# Properties predicted by machine learning for possibly hypothetical materials (not simulated directly)

[ML-r²SCAN+rVV10] C4H8RaF4NaO [P2_1/c]: effective hole mass = 12.5 mₑ